# Properties predicted by machine learning for possibly hypothetical materials (not first-principles results)

[ML-r²SCAN] monoclinic Ba1 F1 Se1 [No. 12]: static relative permittivity = 9.9
[ML-HSE06] TlVS4 [Cmcm]: static relative permittivity = 14.9
[ML-r2SCAN+rVV10] SiPo2 [P21/c]: static relative permittivity = 13.2
[ML-r²SCAN] Ag3Co2AlSe6 [I-4]: static relative permittivity = 13.2
[ML-r2SCAN, with HSE06's ε∞] monoclinic Gd2Ge2O7 (gadolinium pyrogermanate) [No. 12]: static relative permittivity = 10.6
[ML-r²SCAN] NaTcO4 [I41/a]: static relative permittivity = 7.1
[ML-r²SCAN] monoclinic O6 P2 Rb2 Sr1 [No. 12]: static relative permittivity = 7.7
[ML-r²SCAN] monoclinic B4 La1 Li1 Mg4 O12 [No. 9]: static relative permittivity = 10.9
[ML-r2SCAN+U, with HSE06's ε∞] Sr8Ti5Tc3O24 [Pmmm]: static relative permittivity = 61.1
[ML-r2SCAN+U, with HSE06's ε∞] monoclinic O8 V3 Zn2 [No. 12]: static relative permittivity = 36.6
[ML-r2SCAN and r2SCAN+rVV10] monoclinic As1 Cs1 F1 H3 O3 [No. 14]: static relative permittivity = 5.46
[ML-r²SCAN] monoclinic Ca2 Hf1 S6 Zr1 [No. 8]: static relative permittivity = 26.4